# Neural-network predictions for known or invented materials

When U4NiPt12 [Im-3m] is calculated with ML-GGA-PBEsol, the resistivity ρ at 300 K is 49 μΩ cm.
We ran ML-r²SCAN on LaLu7Pd16O32 [Fmm2] and found that its resistivity ρ at 300 K is 48 μΩ cm.
When Pd3Si [P6_3/mmc, #194] is calculated with ML-r²SCAN, the resistivity ρ at 300 K is 18.0 μΩ cm.
We ran ML-GGA-PBEsol on Ca2GaFe2Rh6 [I-4m2, #119] and found that its resistivity ρ at 300 K is 53 μΩ cm.
We ran ML-GGA-PBEsol on Hf4Mg2Al5Si2B12 [R3, #146] and found that its resistivity ρ at 300 K is 13.3 μΩ cm.
We ran ML-r²SCAN on copper(II) telluride [Cmcm, #63] and found that its resistivity ρ at 300 K is 31.9 μΩ cm.
When Ti2AlC [P6_3/mmc, #194] is calculated with ML-r²SCAN, the resistivity ρ at 300 K is 11.7 μΩ cm.
We ran ML-r²SCAN on HfNb5Mo4 [Pbca, #61] and found that its resistivity ρ at 300 K is 20.4 μΩ cm.
When MnPd6Cu5 [Cmmm] is calculated with ML-r²SCAN, the resistivity ρ at 300 K is 5.9 μΩ cm.
When BaYPt2 [P4/mmm, #123] is calculated with ML-r²SCAN, the resistivity ρ at 300 K is 14.7 μΩ cm.
We ran ML-r²SCAN on Zn2MgCu2 [P4/mbm, #127] and found that its resistivity ρ at 300 K is 7.2 μΩ cm.
We ran ML-r²SCAN on Ba2Mg7Ga4Pd2 [Immm, #71] and found that its resistivity ρ at 300 K is 40.3 μΩ cm.
When ThZr2N3 [P-3m1, #164] is calculated with ML-r²SCAN, the resistivity ρ at 300 K is 19.3 μΩ cm.
We ran ML-GGA-PBEsol on ScZrTa2N4 [P-3m1] and found that its resistivity ρ at 300 K is 22.8 μΩ cm.
When Al8BC5 [R-3m] is calculated with ML-r²SCAN, the resistivity ρ at 300 K is 44.5 μΩ cm.
We ran ML-r²SCAN on V3GeSb2 [P6/mmm, #191] and found that its resistivity ρ at 300 K is 56 μΩ cm.
We ran ML-r²SCAN on Hf3Fe4C5 [P1, #1] and found that its resistivity ρ at 300 K is 88 μΩ cm.
We ran ML-r²SCAN on Fe6Si2B [P-62m, #189] and found that its resistivity ρ at 300 K is 27.6 μΩ cm.
When Ca5La6Ag2Ir3 [Cm, #8] is calculated with ML-r²SCAN, the resistivity ρ at 300 K is 124 μΩ cm.
When Ni4GaAl3 [P6/mmm, #191] is calculated with ML-r²SCAN, the resistivity ρ at 300 K is 6.8 μΩ cm.
We ran ML-r²SCAN on Na5Rh2Al3 [Cmcm, #63] and found that its resistivity ρ at 300 K is 29.6 μΩ cm.
When Mg4Sc7Cu42Si14Pd [P2/m, #10] is calculated with ML-r²SCAN, the resistivity ρ at 300 K is 23.9 μΩ cm.
When Ti4C3N [Pm-3m, #221] is calculated with ML-r²SCAN, the resistivity ρ at 300 K is 15.0 μΩ cm.
When RhPdZn2 [P4/mmm, #123] is calculated with ML-r²SCAN, the resistivity ρ at 300 K is 4.22 μΩ cm.
We ran ML-r²SCAN on Ca5Ta6Nb4C15 [R3m] and found that its resistivity ρ at 300 K is 82 μΩ cm.
We ran ML-GGA-PBEsol on AlSnPd2Ru3Au2 [P3m1, #156] and found that its resistivity ρ at 300 K is 24.5 μΩ cm.
When Zr3PtMg2Al3 [P-62m, #189] is calculated with ML-r²SCAN, the resistivity ρ at 300 K is 54 μΩ cm.
We ran ML-r²SCAN on BaSrCo4B4 [Imm2, #44] and found that its resistivity ρ at 300 K is 32.4 μΩ cm.
When ScIr6Cu [Fm-3m, #225] is calculated with ML-r²SCAN, the resistivity ρ at 300 K is 27.7 μΩ cm.
We ran ML-r²SCAN on Tb5Ce3InTe8N [Cmc2_1, #36] and found that its resistivity ρ at 300 K is 137 μΩ cm.
When CaSc2Cu3 [P4/mmm] is calculated with ML-r²SCAN, the resistivity ρ at 300 K is 20.4 μΩ cm.
We ran ML-r²SCAN on NiGaAl4 [I4_1/amd, #141] and found that its resistivity ρ at 300 K is 8.2 μΩ cm.